Estimates for ideal, clean interfaces

Calculations on R-3m LiCoO2(10-14) on Pnma LaInO3(100) with ML-predicted r2SCAN+rVV10 yield a work of interfacial separation of 1.28 J m⁻². With ML-predicted r2SCAN+rVV10, we obtain for tetragonal HfSiS(001) deposited on face-centered cubic Ag(110) a work of interfacial separation of 0.88 J m⁻². With ML-predicted r2SCAN+rVV10, we obtain for tetragonal Nb5Si3(110) deposited on orthorhombic GeSe(100) (remark: this method failed a lab check: work of separation) a work of interfacial separation of 2.57 J m⁻². Calculations on monoclinic ZrS3(001) deposited on tetragonal InGaSb2(112) [zincblende (110)] with ML-predicted r2SCAN+rVV10 yield a work of interfacial separation of 0.21 J m⁻².